Compound & Space group & System & Functional & Remark & Result \\
\hline
monolayer h-BN/As(01-12) interface & - & - & ML-r²SCAN+rVV10 with HSE06 band edges & this method failed a lab check & electron barrier 3.27 eV \\
MgCd4Te5 & I-4m2 & neutral Te vacancy, Te-rich & ML-r²SCAN+rVV10 & - & formation energy 2.84 eV \\
MnIrPt16S16 & P2/m & - & ML-r2SCAN & - & formation energy -0.50 eV/atom \\
Ba2ScWO6 & Fm-3m & - & ML-r2SCAN & - & predicted band gap 0.00 eV \\
Ta5Si3 in contact with CdTe(001) & - & - & ML-r2SCAN & - & interface energy 1.35 J/m² \\
crystalline Mg3Mo on amorphous ZrO2 & - & - & ML-r2SCAN & a learned potential made the glass; this method failed a lab check & effective work function 3.55 eV \\
ZnAl2Se4 homobilayer & - & - & ML-r²SCAN+rVV10 & this method failed a lab check & work of separation 0.323 J/m² \\
P-AuBr & - & at T = 300 K & ML-r²SCAN+rVV10 & - & isotopically pure lattice thermal conductivity 0.76 W/(m K) \\
As3CrSe6 & P21/m & - & ML-r²SCAN+rVV10 & - & hole mass 0.97 m_e \\
junction between InAs and AlAsSb (31.25% Sb) grown on GaSb(001) & - & - & ML-HSE06 with spin–orbit coupling & this method failed a lab check & hole barrier from the first layer into the second -0.02 eV \\
CdAg2GeTe2S2 & C2 & B atom occupying a Ge lattice site, under the most favorable growth conditions for the defect & ML-r²SCAN+rVV10 with HSE06 band edges & further charges may be stable & formation energy with Fermi level in mid gap 1.06 eV \\
hexagonal Na3P(0001)/cubic Ga(110) heterojunction & - & - & ML-r²SCAN+rVV10 with HSE06 band edges & - & valence offset (film less substrate) -0.64 eV \\
Ru2PbBa3O9 & C2/c & (112)-oriented surface & ML-r2SCAN & - & surface energy 0.75 J/m2 \\
Rh3GdSi & P4mm & (001)-oriented surface & ML-r²SCAN+rVV10 & - & surface energy 2.08 J/m2 \\
melt-quenched amorphous Nb0.81Ti0.12Pb0.07O2.335 & - & - & ML-r²SCAN+rVV10 & a learned potential made the glass & Young's modulus 66 GPa \\
Pt21Mo2B6 & Fm-3m & - & ML-r2SCAN & - & bulk modulus 265 GPa \\
melt-quenched amorphous Al0.5Si0.5OxNy (N/(N+O) = 0.22) & - & - & ML-r²SCAN+rVV10 & a learned potential made the glass & formation energy -2.60 eV/atom \\
Be4Te3S & P-42m & (111) surface & ML-r2SCAN & - & surface energy 0.49 J/m2 \\
orthorhombic BaPd(010) on top of cubic Ge(100) & - & - & ML-r²SCAN+rVV10 & this method failed a lab check & work of separation 1.51 J/m² \\
FeNi4Al & P3m1 & - & ML-r²SCAN, from the Fermi surface & - & mean plasma frequency 5.17 eV \\
TeSe2O4 & Im-3 & - & ML-DD-r²SCANH with spin-orbit coupling & - & predicted band gap 3.98 eV \\
GaNa2RbO3 & Pmmn & Si atom occupying a Ga lattice site & ML-r²SCAN with HSE06 band edges & further charges may be stable & transition level above valence band (+1/0) 4.10 eV \\
Ag2GaBSe4 & I-4 & - & ML-r2SCAN & - & mean electron effective mass 0.144 m_e \\
Ti4Ge2CN & P-3m1 & (10-11)-oriented surface & ML-RPBE & - & adsorption energy of H by RPBE -0.20 eV \\
MnK2Cl4 & P4/mmm & K_i migration, ion charge: 1, path: the easiest & ML-HSE06 on a learned potential's paths & - & migration barrier 0.27 eV \\
Mg3CoCa3Si2 & P2/m & - & ML-r2SCAN & - & plasma frequency 2.38 eV \\
SrSe & Fm-3m & H interstitial, under the most favorable growth conditions for the defect & ML-r²SCAN+rVV10 with HSE06 band edges & further charges may be stable & formation energy with Fermi level in mid gap 2.09 eV \\
Sn3Ca6Ge3As8P4 & Pc & - & ML-r²SCAN+rVV10 & without LO-TO splitting & highest zone-center phonon frequency 356 cm-1 \\
hexagonal Re(0001)/tetragonal Bi2O2Se(103) & - & - & ML-r²SCAN+rVV10 with HSE06 band edges & this method failed a lab check & electron barrier -0.50 eV \\
Co3Ta2 & I4/mmm & - & ML-r2SCAN & - & bulk modulus 218 GPa \\
crystalline Zr3WN4 on amorphous Al2O3 & - & - & ML-r2SCAN & a learned potential made the glass; this method failed a lab check & effective work function 4.51 eV \\
orthorhombic BaPd(010)/PbFCl-type NdSF(001) & - & - & ML-r²SCAN+rVV10 with HSE06 band edges & this method failed a lab check; 4f levels left out & electron barrier -0.36 eV \\